Formula, Space group, Case, Theory, Remark, Result
"cubic Pd (110) on a cubic V₃Si (100) substrate, coincidence cell 2", -, -, ML-r²SCAN+rVV10, this method failed a lab check, work of separation per unit area 5.29 J m-2
tetragonal ZrO₂ (001) on a tetragonal CuGaS₂ (110) substrate, -, -, ML-r²SCAN+rVV10, this method failed a lab check, work of separation per unit area 0.90 J m-2
non-crystalline Al₅₄Ti₄₆, -, -, ML-r2SCAN meta-GGA, a learned potential made the glass, density (d) 3.79 g/cc
Cd₂SnGeP₄, I4̄, "vanadium replacing Sn, in the growth regime where the defect forms most readily", ML-r²SCAN with HSE06 band edges, further charges may be stable, ΔHf (EF = E_VBM + Eg/2) 1.42 eV